# Neural-network predictions for real and hypothetical materials

RbN (Immm), N and Rb on each other's sites, charge: 0 / ML-r2SCAN meta-GGA / formation energy of a close antisite pair: 4.28 eV
Rb3TlAu6Se5 (P31m) / ML-r2SCAN meta-GGA / predicted energy gap: 2.30 eV
Sr2CuWO6 (105) (I4/mmm, tetragonal), from the bulk band edges / ML-r2SCAN meta-GGA / ionization potential (IP): 5.73 eV
La2S (P4/nmm, tetragonal) / ML-r2SCAN meta-GGA / bulk modulus: 55 GPa